- BaSeF6 in C2/m: ML-r2SCAN meta-GGA formation enthalpy -2.70 eV per atom
- GaAs/Si0.625Ge0.375 interface on GaAs(001): ML-HSE06 + spin-orbit coupling (remark: this method failed a lab check) valence band discontinuity ΔE_v (positive if higher in GaAs) -0.13 eV
- VLu3Li3O8 in R-3m: ML-r²SCAN+U effective mass of holes 9.2 m0
- KRbS in Pnma, Ba_K: ML-r²SCAN+rVV10 with HSE06 band edges (remark: further charges may be stable) transition level ε(1+/0) measured from the VBM 3.34 eV
- Pt2CaSO6 in P21/c: ML-r2SCAN meta-GGA estimated bandgap energy 0.93 eV
- Ga2CaAs2 in P2/m, Ga_i, under the most favorable growth conditions for the defect: ML-r²SCAN with HSE06 band edges (remark: further charges may be stable) defect formation energy E^f for a mid-gap Fermi level 2.39 eV
- Au5Zn8 in I-43m: ML-r2SCAN meta-GGA bulk modulus 124 GPa
- Ti16Zr9N30 in C2/m: ML-r2SCAN meta-GGA formation enthalpy -1.77 eV per atom
- CaHfSb2As in Fm-3m: ML-r2SCAN meta-GGA estimated bandgap energy 0.00 eV
- Fd-3m PrMg2(110) on F-43m CdS(110): ML-r²SCAN+rVV10 (remark: this method failed a lab check) ideal work of separation 1.89 J m⁻²
- AuU2 in P6/mmm: ML-DFT-LDA formation enthalpy 0.02 eV per atom
- Cs2Sn2Ge2Pt3 in Cmce: ML-HSE06 with spin-orbit coupling estimated bandgap energy 0.06 eV